# Approximate values from a learned model for known or invented materials (not calculations)

compound & space group & method & direct absorption coefficient at 589 nm [per μm] \\
\hline
LaBiGa2O6 & Cmc21 & ML-r2SCAN shifted to the HSE06 gap & 0.0 \\
CaFMgO$_{4}$Ta & #15 & ML-r2SCAN shifted to the HSE06 gap & 0.0 \\